A machine-learned model estimated all of the following values to approximate the stated functional; they are not calculations or measurements. Some random noise has been added.

The relaxed adhesion energy (work per area to split the interface, minimized over which surface keeps the impurity) that ML-r2SCAN+rVV10 assigns to the CuAu(101)-on-LiF(001) interface carrying B at a dose of 1.0e15 cm^-2 (remark: this method failed a lab check: a work of adhesion's change between two substrates) is 0.51 J/m^2.
For the NiAl(110)/Ti2N(110) interface with Cl at an areal density of 1.6 nm^-2 (remark: this method has passed no lab check, and failed one on pairs that react), we find the ML-r2SCAN+rVV10 work of separation (relaxed, with the impurity staying on whichever surface gives the lower energy) to be 1.8 J/m^2.
For the Ir(111)/tetragonal zirconia-type HfO2(101) junction incorporating B impurities at 1.1e15 cm⁻² (remark: this method failed a lab check: a work of adhesion's change between two substrates), ML-r2SCAN+rVV10 gives the relaxed work of separation (cost per unit area of detaching the film, with the impurity on the more favourable face) as 2.9 J/m^2.
Method: ML-DFT (r2SCAN); property: film-substrate work of separation (including relaxation, with the impurity remaining on the surface where it is more stable); structure: the AgMg(110)/MoB(112) stack with a sheet density of 1.1e15 Si atoms per cm² between the layers (remark: not checked against measurements); value: about 1.4 J/m^2.
In the case of the defect in diamond-cubic Ge (Fd-3m) made by adding the Hf_i defect to the Sb4V cluster (remark: all defects neutral), the interstitial-to-cluster binding energy from ML-hybrid DFT (HSE06) is 1.7 eV.
The bulk-to-interface segregation energy that ML-DFT (r2SCAN) assigns to ScNi2Ga (relaxed from COD 1523490) on Si(001) with substitutional As on the Si site at the interface (remark: an idealized interface) is -0.6 eV.
